{"formula": "(001) Sr5SbTe4 surface", "sg": "No. 139", "xc": "ML-r²SCAN+rVV10", "surface energy γ [J/m2]": 0.40}
{"formula": "amorphous silicon strontium yttrium oxynitride (Sr/(Si+Sr+Y) = 0.28, Y/(Si+Sr+Y) = 0.24, N/(N+O) = 0.05)", "xc": "ML-r²SCAN", "remark": "a learned potential made the glass", "ΔE_form [eV atom⁻¹]": -3.19}
{"formula": "monolayer BiOBr on NiTe2", "xc": "ML-r²SCAN+rVV10 with HSE06 band edges", "remark": "this method failed a lab check", "Ec − EF at the interface [eV]": -0.15}
{"formula": "Ti9VNi7Pd14", "sg": "P4/mmm", "xc": "ML-r²SCAN", "plasma frequency [eV]": 2.50}
{"formula": "amorphous SiO2/HfO2 interface modified by an oxide layer of 75 at.% Ga and 25 at.% Li on a cation basis", "xc": "ML-r²SCAN", "remark": "a learned potential made the glass; this method failed a lab check; the HfO2 is largely crystalline", "threshold voltage shift [V]": -0.296}
{"formula": "CdTi2O5", "sg": "No. 63", "case": "at 300 K", "xc": "ML-r²SCAN", "κ_lat without phonon-isotope scattering [W m-1 K-1]": 4.0}
{"formula": "PbZnO3", "sg": "No. 161", "xc": "ML-r²SCAN", "remark": "without LO-TO splitting", "top zone-centre optical mode [cm^-1]": 593}
{"formula": "BaMg2Sb2", "sg": "R32", "xc": "ML-optB86b-vdW", "estimated bandgap [eV]": 0.90}
{"formula": "YTa3N6", "sg": "No. 62", "xc": "ML-GW (G0W0 from HSE06)", "estimated bandgap [eV]": 1.58}
{"formula": "(001) Ca4SnAs4 surface", "sg": "No. 4", "xc": "ML-r²SCAN+rVV10", "surface energy γ [J/m2]": 0.74}
{"formula": "Y2Zn2O5", "sg": "No. 43", "xc": "ML-HSE", "optical dielectric constant": 3.63}
{"formula": "cubic perovskite BaVO3", "xc": "ML-r²SCAN, from the Fermi surface", "direction-averaged plasma frequency [eV]": 3.08}
{"formula": "amorphous Zr58Co23Si12Hf7 oxide", "xc": "ML-r²SCAN with HSE06's shift", "remark": "a learned potential made the glass; this method failed a lab check", "estimated optical band gap Eg from the Tauc plot [eV]": 4.55}
{"formula": "Mn15TcO32", "sg": "No. 69", "xc": "ML-r²SCAN+U", "incompressibility [GPa]": 228}
{"formula": "Ac2PtSe", "sg": "No. 166", "xc": "ML-r²SCAN+rVV10", "formation energy per atom [eV atom⁻¹]": -1.68}
{"formula": "Ni2Pd6Au3", "sg": "No. 2", "xc": "ML-r²SCAN", "estimated bandgap [eV]": 0.00}